Surrogate-model predictions

A complex of the Hf vacancy and a substitutional In impurity at the Hf site in baddeleyite-type hafnium(IV) oxide was studied in ML-estimated DFT-HSE06 (remark: shallow levels aren't counted), where its E_CBM - E(+1/0) equals 5.03 eV. Within ML-estimated DFT-HSE06, a complex of a F interstitial and the O vacancy in monoclinic gallium sesquioxide (remark: shallow levels aren't counted) is found to have an E_CBM - E(+1/−1) of 0.72 eV.